Neural-network predictions for possibly hypothetical materials (not first-principles results)

- a-Si$_{24.9}$P$_{11.7}$O$_{31.7}$N$_{31.7}$: ML-r2SCAN+rVV10 (remark: a learned potential made the glass) density ρ 2.78 g/cm³